A fitted model's guesses for possibly hypothetical materials (not simulated directly):

Calculations on PtAg2Au5 in Pbam with ML-r2SCAN yield a predicted band gap Eg of 0.00 eV. With ML-r2SCAN+U, we obtain for Cr3(P2O7)2 in P21/c a predicted band gap Eg of 0.87 eV. Calculations on La2Zr8AlCrN12 in I4mm with ML-r2SCAN yield a predicted band gap Eg of 0.00 eV. With ML-vdW-DF3-opt2, we obtain for Ba3Pt3Al2 in P-62m a predicted band gap Eg of 0.00 eV.